(100)-oriented Rh1 S1 Sb1 surface in P213 / ML-RPBE / E_ads(H) from RPBE: -0.08 eV
(100)-oriented Ca1 Ga1 Ni1 surface in Pnma / ML-r²SCAN / O adsorption energy (r2SCAN): -1.66 eV
Ho2InGe2 in P4/mbm, (100) surface / an ML model of the study of adsorption in HSE06 (starting from r2SCAN's structures) / HSE06 adsorption energy of H: -0.50 eV
(001)-oriented Ge2 Lu1 Y2 surface in I4/mmm / an ML model of the study of adsorption in HSE06 (starting from r2SCAN's structures) / OH adsorption energy (HSE06): -2.27 eV
(001)-oriented O5 P1 V1 surface in Pnma / ML-r²SCAN / H adsorption energy (r2SCAN): -1.31 eV
(110)-oriented Ga1 Mg1 Y3 surface in Cmcm / an ML model of the study of adsorption in HSE06+D4 (starting from r2SCAN's structures) / HSE06-D4 adsorption energy of CO: -2.83 eV
Ti2AlC in P63/mmc, (10-10) surface / ML-RPBE / RPBE E_ad(OH): -1.68 eV
(0001)-oriented Rh2 Sn1 surface in P63/mmc / ML-RPBE / E_ads(H) from RPBE: -0.22 eV
(001)-oriented Co1 O3 S1 surface in Pnma / ML-RPBE / E_ads(H) from RPBE: 0.84 eV
(001)-oriented Ga2 Mn1 Zn6 surface in C2/m / ML-RPBE / E_ads(C) from RPBE: 3.63 eV
(103)-oriented Gd1 Sb2 Si2 Y5 surface in Imm2 / an ML model of the study of adsorption in HSE06 (starting from r2SCAN's structures) / OH adsorption energy (HSE06): -2.55 eV
(010)-oriented Br4 Cs1 Sb1 surface in C2/c / an ML model of the study of adsorption in HSE06 (starting from r2SCAN+rVV10's structures) / CO adsorption energy (HSE06): -0.09 eV